Output of a DFT surrogate for materials that may not exist (not simulated directly)

Task: estimate the ML-r²SCAN+rVV10 with HSE06 band edges result for the Cu(111)–MoSe2 monolayer interface (remark: this method failed a lab check).
Answer: electron barrier 0.6 eV

Task: estimate the ML-r²SCAN with HSE06 band edges result for Nb3Ir/diamond(100) (remark: this method failed a lab check).
Answer: electron barrier 3.9 eV

Q: What does ML-DFT-r2SCAN give for ScCoP (space group Pnma)?
A: The phonon-limited resistivity at 300 K is 87 μΩ cm.

Q: What does ML-DFT-HSE06 give for non-crystalline (SrO)0.547(MgO)0.335(Sc2O3)0.117 (remark: a learned potential made the glass)?
A: The predicted gap with tail states is 4.3 eV.

Q: What does ML-DFT-r2SCAN give for a-Mo57Cu43 (at.%) (remark: a learned potential made the glass)?
A: The density is 9.7 g/cm³.

Task: estimate the ML-HSE06 + spin-orbit coupling result for the ZnCdSe (Zn fraction 0.6875)/AlPSb (Sb fraction 0.25) heterojunction (substrate: AlAs0.6875P0.3125(110)) (remark: this method failed a lab check).
Answer: hole barrier from the first layer into the second -0.6 eV

Q: What does ML-DFT-r2SCAN give for non-crystalline (SrO)0.443(Al2O3)0.198(SiO2)0.359 (remark: a learned potential made the glass)?
A: The formation energy is -3.2 eV/atom.

Task: estimate the ML-DFT-r2SCAN result for C5H5O4Cl (space group P-1) (evaluated at temperature T = 300 K).
Answer: isotopically pure lattice thermal conductivity 1.5 W/(m K)

Task: estimate the ML-r²SCAN+rVV10 result for a neutral vacancy on the tellurium sublattice in La3AsTe3 (space group R3c) (Te-rich).
Answer: formation energy 3.8 eV

Task: estimate the ML-DFT-r2SCAN result for Ni3MnZn4 (space group I4/mmm).
Answer: phonon-limited resistivity at 300 K 9 μΩ cm

Q: What does ML-DFT-r2SCAN give for Ba2PbPdO6 (space group C2/m)?
A: The bulk modulus is 112 GPa.

Task: estimate the ML-r²SCAN+U result for Mg2P3O8 (space group P6_3mc).
Answer: electron effective mass 3 electron masses